Surrogate-model predictions for possibly hypothetical materials (not simulated directly).

## Be4BiSb3 (Pm-3m)
ML-r2SCAN+rVV10 results
Drude plasma energy ħΩ_p: 5.45 eV

## AgBi2Se3I (P21/m, #11), Sn replacing Bi (SnBi)
ML-r2SCAN+rVV10 with HSE06 band edges results
remark: further charges may be stable
(0/−) CTL above the VBM: 0.30 eV

## Mg2ZnTe3 (P41212, #92), Li replacing Mg (LiMg)
ML-DFT-HSE06 results
remark: further charges may be stable
(0/−) CTL above the VBM: 0.36 eV

## Na3CeSb2 (P-3m1)
ML-DFT-HSE06 results
ε∞: 9.9

## amorphous gallium zinc germanium oxide (Zn/(Ga+Zn+Ge) = 0.33, Ge/(Ga+Zn+Ge) = 0.26)
ML-DFT-r2SCAN results
remark: a learned potential made the glass
low-frequency dielectric constant: 10.9

## Mg2Ge2H9F3 (P-31c, #163)
ML-r2SCAN+U results
electron effective mass m*: 0.68 m_e

## amorphous Ge30Sb17Te32Se21
an ML model of a learned potential results
volumetric mass density: 5.34 g/cm^3

## C4H4BrKN2O3 (P21/c)
ML-DFT-HSE06 results
estimated band gap: 4.46 eV

## SrV3(BO3)4 (P1, #1)
ML-r2SCAN+U results
compression modulus: 163 GPa

## cubic Cu(110) on tetragonal MgF2(110)
ML-r2SCAN+rVV10 with HSE06 band edges results
remark: this method failed a lab check
ΦBn: 2.55 eV

## Bi3SbTe6 (R-3m, #166), Mn replacing Te (MnTe)
ML-DFT-HSE06 results
remark: further charges may be stable
(+/0) CTL above the VBM: 0.15 eV

## amorphous Al53Zr33La14 oxide
ML-r2SCAN with HSE06's shift results
remark: a learned potential made the glass; this method failed a lab check
estimated Tauc gap: 5.54 eV

## amorphous Ge-S-Ga (23 at.% S and 7 at.% Ga, balance Ge)
an ML model of a learned potential results
volumetric mass density: 4.39 g/cm^3

## face-centered cubic Tl, Ti as a dilute alloying solute
ML-DFT-r2SCAN results
solution energy referenced to the solute's elemental chemical potential: 0.99 eV

## Ga(010) coating on CaTiO3(100) (orthorhombic perovskite structure)
ML-r2SCAN+rVV10 results
remark: this method failed a lab check
ideal work of separation: 0.89 J/m2

## Ti0.7Al0.3O1.85 in contact with 4H-SiC
ML-r2SCAN with hybrid band edges results
remark: a learned potential made the glass; this method failed a lab check
conduction-edge offset (Ti0.7Al0.3O1.85 relative to 4H-SiC): -0.23 eV

## Ba3CuBRu3F21 (P4/nmm, #129)
ML-r2SCAN+rVV10 results
remark: without LO-TO splitting
top zone-centre optical mode: 929 cm⁻¹

## amorphous Se-S-Ge (26 at.% S and 25 at.% Ge, balance Se)
ML-r2SCAN+D3 results
remark: a learned potential made the glass
estimated electronic band gap ignoring tail states: 1.97 eV

## amorphous lead silicon oxide (Si/(Pb+Si) = 0.44)
ML-r2SCAN with HSE06's shift results
remark: a learned potential made the glass; this method failed a lab check
estimated Tauc gap: 3.71 eV

## Cs2CO3 (Pnma, #62)
ML-DFT-r2SCAN results
compression modulus: 24.2 GPa

## two-layer GaSiS slab
ML-r2SCAN+rVV10 results
remark: this method failed a lab check
W_sep: 0.248 J/m2

## amorphous Ge73Zn16Ga11 oxide
ML-r2SCAN+rVV10 results
remark: a learned potential made the glass
volumetric mass density: 4.23 g/cm^3

## K3AgF6 (P21/c, #14)
ML-DFT-r2SCAN results
electron effective mass m*: 15.1 m_e

## tetragonal NdSF(001) on top of rhombohedral Al2O3(01-12), lattice match 2
ML-r2SCAN+rVV10 results
remark: this method failed a lab check
ideal work of separation: 0.89 J/m2

## Ag3Pt in contact with SiO2
ML-DFT-r2SCAN results
remark: a learned potential made the glass
work of separation with slabs frozen at the interface geometry: 0.24 J/m2

## ZnBe2Se3 (Cc, #9), Nb replacing Zn (NbZn)
ML-DFT-HSE06 results
remark: further charges may be stable
(0/−) CTL above the VBM: 2.92 eV

## In0.6875Ga0.3125As0.5625P0.4375/InAs0.25P0.75 on GaP(001)
ML-HSE06 + spin-orbit coupling results
remark: this method failed a lab check
valence band offset Ev(In0.6875Ga0.3125As0.5625P0.4375) − Ev(InAs0.25P0.75): 0.11 eV

## amorphous SiO2/HfO2 with an oxide layer of 75% Mo and 25% Zr
ML-DFT-r2SCAN results
remark: a learned potential made the glass; this method failed a lab check; the HfO2 is largely crystalline
change in threshold voltage: -0.212 V

## Sn(100) coating on TiAl-terminated Ti3AlN(001) (antiperovskite structure)
ML-r2SCAN+rVV10 results
remark: this method failed a lab check
ideal work of separation: 2.13 J/m2

## amorphous Ge-Te-As (41 at.% Te and 6 at.% As, balance Ge)
ML-r2SCAN+D3 results
remark: a learned potential made the glass
estimated electronic band gap ignoring tail states: 1.00 eV

## amorphous TiSiON (25.3 at.% Ti, 9.8 at.% Si, 53.8 at.% O and 11 at.% N)
ML-DFT-r2SCAN results
remark: a learned potential made the glass
formation energy: -2.56 eV/atom

## monolayer PtTe2 on Pd(111)
ML-r2SCAN+rVV10 results
unrelaxed interfacial cleavage energy: 1.93 J/m2